## Sc2Re3Rh in R-3, rhombohedral, (11-20) face
ML-r2SCAN meta-GGA results
work function: 3.96 eV

## carbon(111) (diamond structure)/vanadium(110) interface
ML-r2SCAN+rVV10 with HSE06 band edges results
electron barrier: 3.98 eV

## Zr-B-Si metallic glass (28 at.% B and 5 at.% Si, balance Zr)
ML-r2SCAN meta-GGA results
remark: a learned potential made the glass; the modulus is about 15% above a fully relaxed glass's
Young's modulus: 114 GPa

## Mn6Fe2NbS9 in C2/m, monoclinic, (101) face
ML-RPBE results
adsorption energy of H by RPBE: 0.04 eV

## CdP2O6 (cadmium metaphosphate) in P-31m, trigonal
ML-r2SCAN meta-GGA results
hole mass: 1.95 m_e

## ordered Cs0.8Rb1.2ZnH4 in C2/c, monoclinic
ML-r2SCAN meta-GGA results
hole mass: 4.0 m_e

## Ca(111) on Ga2O3(010) (β-gallia structure)
ML-r2SCAN+rVV10 results
remark: this method failed a lab check
work of separation: 2.77 J/m²

## cubic gallium arsenide (110)/tin selenide (010) (Cmcm) stack
ML-r2SCAN+rVV10 results
remark: this method failed a lab check
work of separation: 0.38 J/m²

## amorphous Si79B21 oxynitride with 50% N
ML-r2SCAN+rVV10 results
remark: a learned potential made the glass
formation energy: -1.85 eV/atom

## LaPdGe in P21/c, monoclinic
ML-r2SCAN meta-GGA results
resistivity at 300 K: 150 μΩ cm

## MoPt2Si3 on CdZnTe2(001)
ML-r2SCAN meta-GGA results
interface energy: 0.89 J/m²

## Ca2Y3Te6 in C2/m, monoclinic
ML-r2SCAN+rVV10 results
energy of formation: -1.77 eV per atom

## SmCu4Ag4 in I4/mmm, tetragonal
ML-r2SCAN meta-GGA results
energy of formation: -0.03 eV per atom

## Zr7Cu2N6O4 in P31m, trigonal
ML-r2SCAN meta-GGA results
bulk modulus: 181 GPa

## SrCuIn4 in Cmcm
ML-r2SCAN meta-GGA results
resistivity at 300 K: 18.6 μΩ cm

## amorphous silicon yttrium boron aluminum oxide (Y/(Si+Y+B+Al) = 0.36, B/(Si+Y+B+Al) = 0.07, Al/(Si+Y+B+Al) = 0.04)
ML-r2SCAN meta-GGA results
remark: a learned potential made the glass
static dielectric constant: 8.7

## SrSn2F6 in C2/c, monoclinic
ML-r2SCAN meta-GGA results
hole mass: 2.45 m_e

## CuMg2InS4 in I-42m, tetragonal, Al(Mg)
ML-DD-RSH-CAM results
remark: further charges may be stable
transition level above valence band (+1/0): 3.41 eV

## BaSrSn in F-43m, cubic, V(Sn), at the defect's most favorable μ limit
ML-r2SCAN with HSE06 band edges results
remark: further charges may be stable
formation energy with Fermi level in mid gap: 0.59 eV

## a-As-Se-Ga-Si (32 at.% Se, 20 at.% Ga and 15 at.% Si, balance As)
ML-r2SCAN meta-GGA results
remark: a learned potential made the glass
static dielectric constant: 12.3

## amorphous W73Fe16B11 oxide
ML-r2SCAN meta-GGA results
remark: a learned potential made the glass
static dielectric constant: 10.5

## a-SiCaON (27.3 at.% Si, 16.1 at.% Ca, 28.3 at.% O and 28.3 at.% N)
ML-r2SCAN with HSE06's shift results
remark: a learned potential made the glass; this method failed a lab check
predicted Tauc gap: 4.93 eV

## Pr4GeTe3 in Pm-3m, cubic
ML-r2SCAN+rVV10 results
remark: 4f levels left out
predicted band gap: 0.00 eV

## AcMgAgP2 in P3m1, trigonal, (10-10) face
an ML model of the study of adsorption in HSE06+D4 (starting from r2SCAN+rVV10's structures) results
adsorption energy of S by HSE06+D4: -1.11 eV

## Mg3BeO4 in Pmn21, orthorhombic
ML-r2SCAN meta-GGA results
energy of formation: -2.89 eV per atom

## orthorhombic dimolybdenum carbide (010)/wurtz-stannite AgCd2GaS4(010) interface
ML-r2SCAN+rVV10 with HSE06 band edges results
remark: this method failed a lab check
electron barrier: 0.51 eV

## a-AlWON (31.8 at.% Al, 6.5 at.% W, 50.6 at.% O and 11.1 at.% N)
ML-r2SCAN meta-GGA results
remark: a learned potential made the glass
static dielectric constant: 10.0

## IrGa on AlN(10-10)
ML-r2SCAN meta-GGA results
interface energy: 1.79 J/m²

## crystalline Mo3Pd on amorphous HfSiO4
ML-r2SCAN meta-GGA results
remark: a learned potential made the glass
unrelaxed work of separation: 1.58 J/m²

## Pr5Co2B6 in R-3m, rhombohedral
ML-r2SCAN, from the Fermi surface results
mean plasma frequency: 1.87 eV

## ScIr on gallium nitride (10-10)
ML-r2SCAN with HSE06 band edges results
remark: this method failed a lab check
electron barrier: 0.65 eV

## GdB2 on InAlAs2(001)
ML-r2SCAN with HSE06 band edges results
remark: this method failed a lab check; 4f levels left out
electron barrier: 0.31 eV